{"formula": "C7H8N2O4S", "sg": "#2", "xc": "ML-HSE06", "predicted band gap [eV]": 3.49}
{"formula": "ScGaO3", "sg": "P21/c", "xc": "ML-r2SCAN", "CBM effective mass [m₀]": 0.52}
{"formula": "Li2SnSF10", "sg": "#123", "xc": "ML-r2SCAN+U", "bulk modulus B [GPa]": 38.4}
{"formula": "CuMoO3Br2", "sg": "#84", "xc": "ML-r2SCAN", "remark": "without LO-TO splitting", "highest optical phonon frequency at Γ [cm^-1]": 873}
{"formula": "AlAsSb (93.75% Sb)–In0.1875Al0.8125As0.1875Sb0.8125 heterointerface grown on In0.5Ga0.5As(001)", "xc": "ML-HSE06 with spin–orbit coupling", "remark": "this method failed a lab check", "ΔEc (In0.1875Al0.8125As0.1875Sb0.8125 relative to AlAs0.0625Sb0.9375) [eV]": -0.01}
{"formula": "Mg2AlBS2O2", "sg": "#82", "case": "lithium atom occupying a magnesium lattice site", "xc": "ML-r2SCAN with HSE06 band edges", "remark": "further charges may be stable", "acceptor ionization energy (0/-) [eV]": 0.96}
{"formula": "Ag2InGaSe4", "sg": "I-4", "case": "Fe on Ga's site", "xc": "ML-HSE06", "remark": "further charges may be stable", "E(+/0) - E_VBM [eV]": 0.01}
{"formula": "SrNiGe2", "sg": "R-3m", "case": "(0001) surface", "xc": "an ML model of the study of adsorption in HSE06+D4 (starting from r2SCAN's structures)", "energy of adsorption of hydrogen from D4-corrected HSE06 [eV]": -0.59}
{"formula": "NaCeAgS3", "sg": "P21/m", "case": "Na vacancy, in the growth that favours it most", "xc": "ML-r2SCAN+rVV10 with HSE06 band edges", "remark": "further charges may be stable", "defect formation enthalpy with the Fermi energy at midgap [eV]": 0.65}
{"formula": "Ca2RhCo6", "sg": "#164", "case": "(0001) face", "xc": "ML-r2SCAN", "γ_surf [J m⁻²]": 1.31}
{"formula": "Sr12P5N2", "sg": "#12", "case": "(10-1) face", "xc": "an ML model of the study of adsorption in HSE06 (starting from r2SCAN's structures)", "HSE06-calculated hydrogen adsorption energy ΔE_H [eV]": -1.03}
{"formula": "Sr3Bi2O6", "sg": "#139", "case": "(114) face, from the bulk band edges", "xc": "ML-HSE06", "valence band maximum below the vacuum level [eV]": 3.60}